crystal & symmetry & method & result \\
\hline
orthorhombic Sr2PdO3(001) on a wurtzite-derived Zn2PN3(100) substrate & - & ML-r2SCAN+rVV10 & interface dipole -2.22 eV \\
Pd2CuTe2 & Ibam & ML-r²SCAN & interband ε2 (0.75 eV) 53 \\
YPSe4 & P21/c & ML-r2SCAN + SOC & conduction spin splitting coefficient α 0.0000 eV Å \\
In2Co9AgIr24 & Pmm2 & ML-r²SCAN & spin polarisation of current 3 % \\
Sc3H18S30NO4F10 & P21 & ML-r2SCAN+rVV10 shifted to the HSE06 gap & refractive index at long wavelengths 1.91 \\
Li7H3PdN3Cl2 & I213 & ML-r²SCAN & predicted least direct gap 1.32 eV \\
Ca4IrPd & C2/c & ML-r²SCAN & reflectance (650 nm) 55.5 % \\
Si0.75Ge0.25/Si0.15625Ge0.84375 on GaAs(110) & - & ML-HSE06 + SOC & predicted second layer's gap 0.81 eV \\